amorphous Si87Pt13 oxide by ML-r2SCAN+rVV10 (remark: a learned potential made the glass) => modulus of elasticity 67 GPa